{"formula": "CaZrGeO5", "sg": "P-1, No. 2", "xc": "ML-r²SCAN", "remark": "without LO-TO splitting", "ω_max(Γ) [1/cm]": 853}
{"formula": "Fe3Si", "sg": "Fm-3m", "case": "Fe and Si on each other's sites, charge: 0", "xc": "ML-r²SCAN", "antisite pair formation energy (nearby sites) [eV]": 0.40}
{"formula": "YMo2Co10", "sg": "Immm, No. 71", "case": "neutral yttrium-site vacancy (V(Y)), Y-rich", "xc": "ML-r²SCAN", "E_f [eV]": 3.90}
{"formula": "amorphous lanthanum aluminum oxide (Al/(La+Al) = 0.39)", "xc": "ML-r²SCAN", "remark": "a learned potential made the glass", "formation energy E_f [eV atom⁻¹]": -3.41}
{"formula": "MgCuSi", "sg": "C2/m", "case": "(001) surface", "xc": "ML-RPBE", "E_ads(H) from RPBE [eV]": -0.02}
{"formula": "crystalline NiW gate electrode on a-Al2O3", "xc": "ML-r²SCAN", "remark": "a learned potential made the glass", "unrelaxed W_sep [J/m^2]": 2.51}
{"formula": "ErSb4Au2", "sg": "Pmc21", "xc": "ML-r²SCAN", "ħω_p [eV]": 3.54}
{"formula": "Ba16Ra2Mn7O28", "sg": "P-1, No. 2", "xc": "ML-r²SCAN", "electronic dielectric permittivity ε_el (r2SCAN meta-GGA)": 4.54}
{"formula": "(100)-oriented Cu2ZnTiO4 surface", "sg": "P2/m, No. 10", "xc": "ML-r²SCAN", "E_vac − E_VBM [eV]": 4.88}
{"formula": "Cd4Te3S", "sg": "P63mc, No. 186", "xc": "ML-r²SCAN", "mean κ_lat at room temperature with no phonon–isotope scattering (r2SCAN phonon BTE) [W/(m·K)]": 3.4}
{"formula": "Sr-ended orthorhombic perovskite-structured SrSnO3(010)/Pb(111) interface", "xc": "ML-r²SCAN+rVV10", "remark": "this method failed a lab check", "ideal work of separation [J/m^2]": 0.52}
{"formula": "Ba3Si33C31", "sg": "Cmmm", "xc": "ML-r²SCAN", "average linear thermal expansivity at room temperature [ppm/°C]": 3.4}
{"formula": "H in Cu at 900 K", "xc": "ML-r²SCAN", "grain-boundary segregation free energy ΔG_seg [eV]": -0.19}
{"formula": "ZnInCrS4", "sg": "F-43m", "xc": "ML-r²SCAN", "rigidity modulus [GPa]": 37.9}
{"formula": "LiMgCrF6", "sg": "P-31c, No. 163", "xc": "ML-r²SCAN+U", "effective mass (holes) [m0]": 26.7}
{"formula": "(100)-oriented Zn15PbO8S8 surface", "sg": "C2, No. 5", "xc": "ML-r²SCAN", "surface energy σ [J/m^2]": 0.60}
{"formula": "I4/mcm CuAl2(110) on Fm-3m Na2S(110)", "xc": "ML-r²SCAN+rVV10", "remark": "this method failed a lab check", "ideal work of separation [J/m^2]": 0.80}
{"formula": "SnO2", "sg": "Pbca, No. 61", "case": "magnesium interstitial (Mg(i))", "xc": "an ML model of the study of a defect (r²SCAN, against HSE06's band edges, with one trapped carrier's self-interaction removed)", "remark": "further charges may be stable", "defect formation energy at mid-gap under the most favorable growth conditions [eV]": -1.01}
{"formula": "(110)-oriented Ba3AlO surface", "sg": "Pm-3m, No. 221", "xc": "ML-r²SCAN+rVV10", "electron work function [eV]": 2.14}
{"formula": "Y2Mn4Ga3C3", "sg": "C2", "xc": "ML-r²SCAN", "heat of formation [eV atom⁻¹]": -0.36}
{"formula": "Ru(0001)/α-In2Se3 monolayer (tetrahedral In down) junction", "xc": "ML-r²SCAN+rVV10", "unrelaxed work of adhesion [J/m^2]": 2.20}
{"formula": "Ba3As6IrO18", "sg": "P63, No. 173", "xc": "ML-r²SCAN", "electron effective mass [m0]": 11.8}
{"formula": "ScTa3C4", "sg": "Cmmm, No. 65", "xc": "ML-r²SCAN", "rigidity modulus [GPa]": 226}
{"formula": "In0.125Ga0.875As0.6875P0.3125/AlGaAs (87.5% Al) heterojunction, coherently strained to (001)-oriented GaP", "xc": "ML-HSE06 + spin-orbit coupling", "remark": "this method failed a lab check", "barrier height for holes going from In0.125Ga0.875As0.6875P0.3125 to Al0.875Ga0.125As [eV]": 0.41}